Estimates for ideal, clean interfaces

crystal & theory & remark & work of separation [J/m^2] \\
\hline
InGaP2 (100) [zincblende (110)] covered by In (101) & ML-predicted r²SCAN+rVV10 & this method failed a lab check: work of separation & 0.85 \\
Fm-3m Ag(110) on P-1 Nb2Se9(001) & ML-predicted r²SCAN+rVV10 & this method failed a lab check: work of separation & 0.83 \\
CaHI (001) covered by tetragonal ZrO2 (001) & ML-predicted r²SCAN+rVV10 & - & 0.23 \\
P-3m1 Sb2Te(0001) on I4/m Ti5Te4(110) & ML-predicted r²SCAN+rVV10 & - & 0.41 \\
ZnTe (100) covered by ZrC (100) & ML-predicted r²SCAN+rVV10 & this method failed a lab check: work of separation & 0.86 \\
Mo2N (001) covered by AuZn (100) & ML-predicted r²SCAN+rVV10 & - & 3.4 \\
P6/mmm YGa2(10-11) on Ibam Na3AgO2(001) & ML-predicted r²SCAN+rVV10 & this method failed a lab check: work of separation & 0.98 \\
Rh2O3 (010) covered by ScS (100) & ML-predicted r²SCAN+rVV10 & this method failed a lab check: work of separation & 3.38 \\
RbNdO2 (0001) covered by Pb (111) & ML-predicted r²SCAN+rVV10 & this method failed a lab check: work of separation & 0.39 \\
P63/mmc Ru2B3(10-10) on R-3m PtCoO2(11-20) & ML-predicted r²SCAN+rVV10 & - & 3.03 \\
Hf (10-11) covered by Co2Al9 (101) & ML-predicted r²SCAN+rVV10 & - & 3.77 \\
CuAu(101) on Si-ended Mo3Si(110) (A15 structure) & ML-predicted r²SCAN+rVV10 & this method has passed no lab check, and failed one on pairs that react & 2.88 \\